However they are worded, all statements below give machine-learned estimates of the named method's results, not calculations or measurements. Some random noise has been added.

For the separation energy per unit area (after relaxation, impurity kept on the side that minimizes the energy) of the Ag(111)/Ca-terminated orthorhombic perovskite-type CaTiO3(010) boundary decorated with 2.6 atoms of C per square nanometre (remark: this method failed a lab check: a work of adhesion's change between two substrates), estimated r2SCAN+rVV10 yields 1.0 J m-2.
Estimated r2SCAN meta-GGA predicts the dopant segregation energy (positive if the dopant prefers the semiconductor interior to every interface site) for substitutional P at the ZrW2/Si(110) interface (remark: an idealized interface) to be -1.45 eV.
Modelling the Gd5Si3/Si(111) heterointerface hosting a substitutional Mg atom (remark: an idealized interface) with estimated r2SCAN meta-GGA, one finds that the interfacial segregation energy is -2.4 eV.
The predicted association energy for neutral defects (> 0 is attractive) for the Pd-Ca pair (Pd_Ge–Ca_Ge) in zinc blende SiGe (ordered alloy), using estimated HSE06 hybrid DFT, is 0.8 eV.
For a system consisting of interstitial Li at the interface that Si(110) forms with YZn (relaxed from COD 1541248) (remark: an idealized interface), the estimated r2SCAN meta-GGA segregation energy (dopant energy at the best interface site minus that inside the semiconductor) is -0.1 eV.
In the estimated HSE06 hybrid DFT description of vanadium on Ge's site next to W on Ge's site in diamond-cubic Ge (Fd-3m), the pair binding energy (positive if bound) for neutral defects is about 2.05 eV.
Evaluating the neutral binding energy (referenced to the two isolated neutral defects, positive if pairing is favoured) for monolayer WS2 with Na on the W sublattice sitting right next to the W monovacancy with estimated HSE06 hybrid DFT gives 1.2 eV.
We report the estimated HSE06 hybrid DFT binding energy (positive if they attract) (between neutral defects) for a Hf<sub>B</sub>-Re<sub>B</sub> pair in hexagonal boron nitride as 1.3 eV.
For the defect in diamond cubic Si (Fd-3m) made by adding Ni at an interstitial site to the Se3V complex, estimated HSE06 hybrid DFT gives the trap binding energy (last interstitial only, all species neutral, positive if trapped) as about 1.63 eV.
The estimated HSE06 hybrid DFT functional places the pair binding energy (> 0 is attractive) for neutral pair from neutral constituents for nitrogen in an interstitial position neighboring arsenic incorporated on the cadmium sublattice in cadmium telluride at 2.0 eV.
Modelling the Ni–H complex (Ni<sub>Ge</sub>–H<sub>i</sub>) in Ge with estimated HSE06 hybrid DFT, one finds that the pair binding energy (positive if bound) for neutral defects is 2.1 eV.
The estimated r2SCAN meta-GGA value of the interfacial work of separation (both surfaces relaxed, impurity retained by the one that binds it more strongly) for Bi(0001) on monoclinic tungsten trioxide-type WO3(001) with a sheet density of 2.8e14 Cr atoms per cm² trapped beneath the film (remark: not checked against measurements) is 0.3 J m-2.
The predicted binding energy (positive if they attract) (between neutral defects) for interstitial Na next to interstitial vanadium in diamond-cubic Ge (Fd-3m), using estimated HSE06 hybrid DFT, is about 1.0 eV.
The complex binding energy (energy cost of separating the pair) for neutral pair from neutral constituents obtained with estimated HSE06 hybrid DFT for Ba_Zr–Pd_i in baddeleyite (zirconium dioxide) is about 4.7 eV.
The short answer is that the estimated HSE06 hybrid DFT binding energy (neutral defects, energy cost of separating the pair) for the Sb_O-Te_O complex in hexagonal La₂O₃ (#164) is 0.0 eV.
Based on estimated HSE06 hybrid DFT, the binding energy (positive if they attract) (between neutral defects) for a pair made of Mg substituting for Ga and Al at an interstitial site in monoclinic Ga2O3 is estimated at about 4.8 eV.
Based on estimated r2SCAN meta-GGA, the work of adhesion (energy per area to part the interface into relaxed surfaces, leaving the impurity where the energy is lower) for Pt(001) deposited over 5.8 C atoms per square nanometre on delafossite-type PtCoO2(01-12) (remark: not checked against measurements) is estimated at about 1.5 J m-2.
Our estimated HSE06 hybrid DFT estimate of the association energy for neutral defects (isolated defects minus complex) for interstitial Pt next to interstitial Zr in ZrSiO4 (I41/amd) is about 2.39 eV.
